Surrogate-model predictions

Q: What does ML-estimated HSE06 give for O occupying one Hf site immediately neighbouring the Hf vacancy in monoclinic HfO2?
A: The binding energy (positive if they attract) (O_Hf(-4) + v_Hf(-4) → O_Hf–v_Hf(-8)) is -1.54 eV.